Machine-learning estimates, not calculations

formula, functional, remark, W_sep [J/m2]
NbPd3(001) (I4/mmm) on a Li2O(111) (Fm-3m) substrate, estimated r2SCAN+rVV10, this method failed a lab check: work of separation, 1.37